Predictions of a model fitted to DFT for possibly hypothetical materials (not first-principles results).

Sr3MgSiGeO8 (P2/c) / ML-r²SCAN (remark: without LO-TO splitting) / top optical phonon 961 cm⁻¹
Fm-3m LaBi(100) on I-42m Zr3GeO8(101) / ML-r²SCAN+rVV10 with HSE06 band edges (remark: this method failed a lab check) / electron barrier 1.37 eV
amorphous Si₀.₆₃B₀.₂₄Al₀.₁₃O₀.₇₂₆N₀.₇₂₆ / ML-r²SCAN (remark: a learned potential made the glass) / static dielectric constant 6.10
magnesium selenide MgSe (P3₂21, no. 154), Mg self-interstitial (Mgᵢ), growth conditions giving the lowest defect formation energy / ML-r²SCAN+rVV10 with HSE06 band edges (remark: further charges may be stable) / formation energy with Fermi level in mid gap -0.06 eV